Output of a DFT surrogate for real and hypothetical materials

[ML-r²SCAN+D3] a-Ge0.07As0.38Se0.33S0.22 (remark: a learned potential made the glass): predicted electronic band gap ignoring tail states = 1.8 eV
[ML-HSE] a-Sc0.43Si0.38Al0.19O1.69 (remark: a learned potential made the glass): predicted band gap including tail states = 5.5 eV
[ML-r²SCAN+D3] a-Ge0.17Sb0.22Se0.61 (remark: a learned potential made the glass): predicted electronic band gap ignoring tail states = 1.7 eV
[ML-HSE] amorphous Si50Al38Ti12 oxynitride with 6% N (remark: a learned potential made the glass): predicted band gap including tail states = 3.9 eV
[ML-r²SCAN+D3] a-Ga0.16Si0.15S0.69 (remark: a learned potential made the glass): predicted electronic band gap ignoring tail states = 2.3 eV
[ML-r²SCAN] amorphous lanthanum silicon titanium oxynitride (Si/(La+Si+Ti) = 0.42, Ti/(La+Si+Ti) = 0.08, N/(N+O) = 0.33) (remark: a learned potential made the glass): predicted band gap including tail states = 2.7 eV
[ML-r²SCAN+D3] a-Mg0.19Ge0.26N0.43Te0.12 (remark: a learned potential made the glass): predicted electronic band gap ignoring tail states = 2.2 eV
[ML-r²SCAN] amorphous Sc42As35Al23 oxynitride with 25% N (remark: a learned potential made the glass): predicted band gap including tail states = 2.9 eV
[ML-r²SCAN] a-Ta0.56Te0.18Al0.13Mg0.13O2.08 (remark: a learned potential made the glass): predicted band gap including tail states = 3.4 eV
[ML-HSE] a-Al0.79Mg0.21O1.4 (remark: a learned potential made the glass): predicted band gap including tail states = 5.0 eV
[ML-HSE] amorphous Si41Al38Y21 oxide (remark: a learned potential made the glass): predicted band gap including tail states = 5.7 eV
[ML-r²SCAN+D3] a-Y0.08Si0.04Se0.77S0.11 (remark: a learned potential made the glass): predicted electronic band gap ignoring tail states = 1.6 eV
[ML-r²SCAN] amorphous Si58Y38Al4 oxynitride with 23% N (remark: a learned potential made the glass): predicted band gap including tail states = 3.7 eV
[ML-r²SCAN] amorphous aluminum silicon strontium oxynitride (Si/(Al+Si+Sr) = 0.42, Sr/(Al+Si+Sr) = 0.15, N/(N+O) = 0.18) (remark: a learned potential made the glass): predicted band gap including tail states = 3.5 eV
[ML-r²SCAN+D3] amorphous As46Ge6Se48 (remark: a learned potential made the glass): predicted electronic band gap ignoring tail states = 1.6 eV
[ML-HSE] amorphous As24Ge8Si11S57 (remark: a learned potential made the glass): predicted electronic band gap ignoring tail states = 2.8 eV
[ML-r²SCAN] amorphous silicon tantalum oxynitride (Ta/(Si+Ta) = 0.07, N/(N+O) = 0.06) (remark: a learned potential made the glass): predicted band gap including tail states = 3.5 eV
[ML-HSE] a-Ge0.14Sb0.03Te0.78Se0.05 (remark: a learned potential made the glass): predicted electronic band gap ignoring tail states = 1.3 eV
[ML-r²SCAN] a-Ga0.58Sr0.42O1.29 (remark: a learned potential made the glass): predicted band gap including tail states = 3.4 eV
[ML-r²SCAN] a-Ge0.72Sc0.17Al0.11O1.86 (remark: a learned potential made the glass): predicted band gap including tail states = 3.7 eV
[ML-r²SCAN+D3] a-As0.22Te0.62Se0.16 (remark: a learned potential made the glass): predicted electronic band gap ignoring tail states = 1.0 eV
[ML-r²SCAN] amorphous Si84La16 oxynitride with 34% N (remark: a learned potential made the glass): predicted band gap including tail states = 3.3 eV
[ML-HSE] amorphous As85Ti15 oxide (remark: a learned potential made the glass): predicted band gap including tail states = 4.3 eV
[ML-r²SCAN] amorphous silicon yttrium oxynitride (Y/(Si+Y) = 0.35, N/(N+O) = 0.36) (remark: a learned potential made the glass): predicted band gap including tail states = 3.6 eV